melt-quenched amorphous Si0.88Al0.09Ti0.03O0.6N0.9; ML-r2SCAN (remark: a learned potential made the glass); static dielectric constant 7.41
KTlSiSe3 (C2/m); ML-HSE06; predicted band-gap energy 2.48 eV